{"formula": "melt-quenched amorphous boron-nitrogen-hydrogen (62 at.% B, 14 at.% N and 24 at.% H, mass density 2.525 g cm⁻³)", "xc": "ML-r2SCAN+rVV10", "remark": "a learned potential made the glass", "ΔEf [eV atom⁻¹]": -0.07}
{"formula": "Sr2CdS3", "sg": "P-3m1", "xc": "ML-r²SCAN", "estimated band gap Eg [eV]": 2.75}
{"formula": "In0.5Al0.5As0.125P0.875/AlAs heterojunction grown on AlAs(110)", "xc": "ML-HSE06 + SOC", "remark": "this method failed a lab check", "conduction band offset of AlAs with respect to In0.5Al0.5As0.125P0.875 [eV]": -0.01}
{"formula": "melt-quenched amorphous K0.57La0.23In0.2O0.93", "xc": "ML-r²SCAN", "remark": "a learned potential made the glass", "dielectric constant κ (static)": 13.8}
{"formula": "LiPd6In", "sg": "Fm-3m", "xc": "ML-r²SCAN", "electrical resistivity at 300 K [μΩ·cm]": 19.7}
{"formula": "melt-quenched amorphous Zn0.58Zr0.2Ga0.15Si0.07O1.34", "xc": "ML-r2SCAN+rVV10", "remark": "a learned potential made the glass", "ΔEf [eV atom⁻¹]": -2.28}
{"formula": "Al", "sg": "Cmce", "case": "dilute Ru solute", "xc": "ML-r2SCAN+rVV10", "heat of solution ΔH_sol from the pure element [eV]": -1.79}
{"formula": "Mo8P5/SiGe(110)", "xc": "ML-r²SCAN", "interfacial energy per unit area (γ_int) [J/m²]": 1.19}
{"formula": "amorphous As70Zn30 oxide", "xc": "ML-r²SCAN", "remark": "a learned potential made the glass", "dielectric constant κ (static)": 9.5}
{"formula": "Tb3NaSnS7", "sg": "P63", "case": "N substitutional on S (N_S)", "xc": "ML-DD-RSH-CAM", "remark": "further charges may be stable; 4f levels left out", "E(-/0) - E_VBM [eV]": 1.39}
{"formula": "La3In2FeSi", "sg": "Imm2", "xc": "ML-r²SCAN", "bulk modulus B0 [GPa]": 55}
{"formula": "amorphous SiO2/HfO2 gate stack with 75% Dy–25% Ti oxide dipole layer", "xc": "ML-r²SCAN", "remark": "a learned potential made the glass; this method failed a lab check; the HfO2 is largely crystalline", "shift in threshold voltage [V]": -0.279}